Estimated by a model fitted to DFT

Formula & Space group & Case & Method & Remark & Result \\
\hline
monoclinic HfO2 & P21/c & O on Hf's site next to interstitial H & ML-estimated HSE06 & - & E_bind (Fermi level at the host's own trapped hole's level, isolated defects minus complex) 0.49 eV \\
4H-SiC & P63mc & Bi on C's site next to Cl on C's site & ML-predicted HSE06 & shallow levels aren't counted & charge-state transition level (+2/+1) referenced to the VBM 2.25 eV \\